Values estimated by a neural network for materials that may not exist (not simulated directly)

ML-r²SCAN+rVV10 predicts that a neutral vacancy on the La sublattice (VLa) in tetragonal lanthanum oxybromide [P4/nmm] (La-rich) has a ΔEf of 13.5 eV.